Surrogate-model predictions

baddeleyite-type hafnium oxide, Li_i-Fe_Hf by estimated hybrid DFT (HSE06) → association energy (positive = bound) for Fermi level in the middle of the gap 0.68 eV
wurtzite AlN (space group P63mc), Al on N's site next to a vacancy of N by estimated hybrid DFT (HSE06) → association energy (positive = bound) for Al_N^1+ + Va_N^1+ -> (Al_N–Va_N)^2+ 0.76 eV